Approximate values from a learned model (not simulated directly)

La23HfSe24S24 (space group P1); ML-r2SCAN; E_coh: 5.2 eV/atom
GeMnWO6 (space group P-31c), 300 K; ML-r2SCAN+U; median relaxation time τ of the heat carriers: 10 ps